orthorhombic Bi<sub>4</sub>Ti<sub>3</sub>O<sub>12</sub> (space group Aea2) / ML-r²SCANh (remark: without LO-TO splitting) / ω<sub>max</sub>(Γ): 849 1/cm